compound & space group & functional & result \\
\hline
K4CoMo3O12 & P-1 & ML-r²SCAN+U+rVV10 and HSE06 & optical dielectric constant 2.94 \\
Lu6TeO12 & R-3 & ML-HSE06 hybrid DFT & optical dielectric constant 3.77 \\
Cu2B2Te3Se & C2 & ML-r2SCAN meta-GGA & ion-clamped dielectric constant (r²SCAN) 10.8 \\
CsNa2(NH2)3 & Cmcm & ML-HSE06 hybrid DFT & optical dielectric constant 2.63 \\
Ac2Hf2S7 & Fd-3m & ML-DFT (PBEsol) & optical dielectric constant 8.1 \\
CoCN2 & Pna21 & ML-r²SCAN and HSE06 & optical dielectric constant 4.90 \\
Li4B4C4H & Cm & ML-r2SCAN meta-GGA & ion-clamped dielectric constant (r²SCAN) 7.36 \\
GaB2N3 & Cm & ML-r²SCANh & optical dielectric constant 4.37 \\
double perovskite barium gadolinium tantalum oxide & I4/m & ML-HSE06, on the structure from r²SCAN & high-frequency dielectric constant (HSE06) 4.10 \\
FrCsAl2P4O14 & P1 & ML-HSE06 hybrid DFT & optical dielectric constant 2.30 \\
CsNbTeCl4 & C2 & ML-r2SCAN meta-GGA & ion-clamped dielectric constant (r²SCAN) 4.03 \\
Ba6RhP2I3 & C2/m & ML-r²SCAN+rVV10 and HSE06 & optical dielectric constant 6.16 \\
Cs7SbTe2 & Cmc21 & ML-HSE06 hybrid DFT & optical dielectric constant 4.65 \\
Mg3ZrO2F6 & P2/m & ML-r2SCAN meta-GGA & ion-clamped dielectric constant (r²SCAN) 2.46 \\
RaZrO3 & Pm-3m & ML-r2SCAN meta-GGA & ion-clamped dielectric constant (r²SCAN) 4.56 \\
UFeAgSeO8 & P212121 & ML-r2SCAN meta-GGA & optical dielectric constant 5.09 \\